Estimates, from a fitted model

Columns: ML-estimated lattice parameter c [nm]; ML-estimated coefficient of thermal conductivity [W/(m K)]; ML-estimated bulk modulus [GPa]; ML-estimated formation enthalpy [eV/atom]; ML-estimated maximum zone-centre phonon frequency [cm⁻¹]
H₄Pb₆BrClO (I4₁/a), 0.983, 0.9, 28.4, -0.33, 1278
Cr₀.₁V₀.₉O₂ (P4₂/mnm), 0.4203, 3.5, 201, -2.46, 812
Rb3DyV2O8 (P-3m1), 0.743, 1.8, 47.7, -2.73, 934
Mo₂AlC (P6₃/mmc), 1.443, 28, 209, -0.23, 616
La(CdRh)₂ (P4/nmm), 0.662, 29, 90, -0.45, 207
SrNb₂P₂O₁₁ (R3̄m), 1.638, 2.2, 62, -2.85, 1215
Ba₂Re₆Se₁₁ (R3̄c), 1.416, 1.2, 43.5, -0.77, 270
Na₂TaCl₄O₂ (I4/mmm), 1.246, 0.9, 17.8, -2.11, 821
Na₃S₂O₉ (P6₃/m), 0.920, 1.9, 30.5, -1.77, 1249
Cs₃YbSe₃O₁₂ (R3c), 1.263, 1.3, 26.4, -1.72, 949
Cs₂LiAlF₆ (R3̄m), 1.421, 1.3, 32.0, -3.50, 610
Eu5Sn3 (I4/mcm), 0.905, 1.3, 34.5, -0.82, 143
Re0.86W0.14B2 (P63/mmc), 0.993, 65, 359, -0.43, 812
Ca₂SnFe₂S₇ (P4̄2₁m), 0.692, 1.4, 43.8, -1.15, 400
LiCuCoBr₆ (P4₂/mnm), 1.024, 1.3, 17.3, -0.83, 313
Tb₀.₀₅Gd₀.₉₅Si₄Ni (P6/mmm), 0.973, 20, 115, -0.56, 422
ScZnBO₄ (R3̄m), 1.467, 6.4, 167, -2.96, 1194
TiK2Br6O18 (R-3), 1.219, 1.1, 22.4, -0.54, 874
CsYTe₂ (R3̄m), 2.703, 1.4, 29.0, -1.63, 160
RbBa₃Zr₃F₂₀ (P6₃/m), 0.751, 1.3, 35.8, -4.03, 587
ErZnNO (R-3m), 1.921, 4.5, 159, -2.07, 644
Cu3Si0.62Sn0.38S4 (I-42m), 1.106, 2.3, 85, -0.49, 506
CoHoNi₄ (P6/mmm), 0.4127, 35, 154, -0.31, 308
Na₀.₁K₀.₉Ba₂Ni₂F₉ (R3̄m), 1.788, 1.9, 57, -3.22, 516
BrIrO2 (R-3m), 1.321, 26, 96, -0.60, 727
Rb₃Sb₂I₇.₂₇Br₁.₇₃ (P3̄m1), 1.039, 0.30, 12.9, -0.99, 175
LiCo₀.₉Cd₀.₁O₂ (R3̄m), 1.672, 6.7, 156, -1.72, 605
Rb0.75Cs0.25NiBr3 (P63/mmc), 0.702, 0.71, 17.8, -1.26, 248
FeTe₀.₈₂S₀.₁₈ (P4/nmm), 0.750, 2.6, 32.8, -0.21, 334
Li2BaMn(AsO4)2 (P-3m1), 1.209, 2.1, 67, -2.21, 959
LuCoAl4Ge2 (R-3m), 2.655, 23, 98, -0.51, 372
CsK2ScAs2O8 (P-3m1), 1.000, 1.8, 52, -2.33, 915